Surrogate-model predictions

surrogate HSE gives an Ag–N defect pair (Ag_{Hf}–N_{O}) in monoclinic HfO2 (remark: shallow levels aren't counted) a (4-/2-) transition level above the valence band of 2.91 eV.